Machine-learning estimates, not calculations

{"compound": "film of PdHg(101) on NbPd₃(101)", "method": "estimated r2SCAN+rVV10", "interfacial work of separation [J/m²]": 3.17}
{"compound": "film of RbI(110) on Ag₂BaSnS₄(001)", "method": "estimated r2SCAN+rVV10", "interfacial work of separation [J/m²]": 0.28}
{"compound": "film of In(110) on Pt₃Si(11-1)", "method": "estimated r2SCAN+rVV10", "interfacial work of separation [J/m²]": 2.46}
{"compound": "film of TmMg(100) on HgIn(10-14)", "method": "estimated r2SCAN+rVV10", "interfacial work of separation [J/m²]": 2.64}